Surrogate-model predictions

Compound; Symmetry; Case; Functional; Remark; Result
baddeleyite (ZrO2); -; Y occupying one Zr site immediately neighbouring K at an interstitial site; ML-predicted HSE06; shallow levels aren't counted; thermodynamic charge transition level (+1/0) from the valence band 0.35 eV
4H-SiC; -; Cl_Si-F_C complex; estimated HSE06; shallow levels aren't counted; 0/-1 level relative to the VBM 2.63 eV
C-type Y2O3; -; gallium at an yttrium site next to a missing oxygen atom; ML-estimated HSE06; shallow levels aren't counted; -1/-2 thermodynamic level (from VBM) 5.1 eV
monoclinic HfO2; P21/c; 1NN complex of an extra Fe atom between lattice sites with F at a site normally held by O; estimated HSE06; shallow levels aren't counted; position of the +3/+2 level above the VBM 2.09 eV